Surrogate-model predictions (not calculations).

[ML-r²SCAN] tetragonal Ba3Sr3BeNiC2O12 (space group P4/m): energy of the lowest non-ferromagnetic order relative to the ferromagnetic state = -16 meV per magnetic atom
[ML-r²SCANh] ReSnV2Te6 (space group P-31m): largest atomic magnetic moment = 2.1 Bohr magnetons